Calculated results with some random noise added

## HfO2 [Pca21], Ta on Hf's site next to Y on Hf's site
approximate HSE06 results
binding energy (attraction positive) for Ta_Hf(0) + Y_Hf(-1) → Ta_Hf–Y_Hf(-1): 0.01 eV

## α-Al2O3, complex of Y occupying one Al site and one Zr atom in place of a host Al atom at nearest-neighbour separation
approximate HSE06 results
remark: some electrons of Y_Al–Zr_Al(-2) may be the host's own
stabilization energy of the pair in Y_Al(0) + Zr_Al(-1) + e⁻ → Y_Al–Zr_Al(-2): 0.93 eV

## Y2O3, S_O–V_O pair with charge +2, bixbyite
approximate r2SCAN results
migration barrier (in all three dimensions): 2.61 eV

## MgO [Fm-3m], Li at a site normally held by Mg in the first coordination shell of one Na atom in place of a host Mg atom
approximate HSE06 results
neutral-state association energy: 0.72 eV

## baddeleyite (ZrO2), one C atom in place of a host O atom directly beside a single Al atom replacing Zr
approximate HSE06 results
remark: the host may rearrange around C_O(+4)
charge-conserving binding energy for Al_Zr(-1) + C_O(+4) → Al_Zr–C_O(+3): 2.9 eV

## ZrSiO4, F_int^-1, zircon-type
approximate r2SCAN results
hopping barrier for long-range diffusion (along [0 0 1]): 0.59 eV

## diamond cubic Si, B on Si's site next to interstitial C
approximate HSE06 results
binding energy (Fermi level at the valence band's top): 2.06 eV

## beta-Ga2O3, nearest-neighbour configuration of one N atom in place of a host O atom and substitutional Zr on the Ga site
approximate HSE06 results
remark: N_O–Zr_Ga(+5) may not be converged; the host may rearrange around N_O–Zr_Ga(+5)
transition level above valence band (+5/+2): 1.08 eV

## wurtzite AlN, nearest-neighbour pair of substitutional Si on the Al site and the Si-on-Al substitution
approximate HSE06 results
binding energy at E_F = mid-gap: -0.57 eV

## wurtzite GaN [P63mc], single O atom replacing N as a nearest neighbour of interstitial H
approximate HSE06 results
transition level above valence band (+2/0): 1.59 eV

## rutile SnO2 [P42/mnm], first-neighbour pair formed by the Sb-on-Sn substitution and the Zn_Sn substitutional defect
approximate HSE06 results
ε(+1/0) referenced to the valence band edge: 0.3 eV

## GeO2 [P42/mnm], C(O) diffusing via V(O) carrying total charge 0, rutile, unpaired electrons: 2
approximate HSE06 results
remark: In HSE06 the form with 0 unpaired electrons is 0.08 eV lower, and its own barrier is 2.84 eV
activation energy for migration (in all three dimensions): 3.3 eV

## diamond, Cu atom at an interstitial site, q = +1
approximate HSE06 results
remark: The lowest form's or the saddle's largest moves, in the smaller cell and then in HSE06, add up to over 0.8 Å, so HSE06's value is less sure
migration barrier (in all three dimensions): 0.25 eV

## bulk hexagonal BN, first-neighbour pair formed by O occupying one N site and interstitial H
approximate HSE06 results
transition level above valence band (+1/0): 0.85 eV

## Si3N4 [P63/m], O atom at an interstitial site with charge -2, β-phase
approximate HSE06 results
migration enthalpy (along [0 0 1]): 0.86 eV

## LiTaO3 [R3c], Ga migration by the interstitial mechanism, rhombohedral, charge +3
approximate HSE06 results
migration enthalpy (within the (0 0 1) plane): 2.55 eV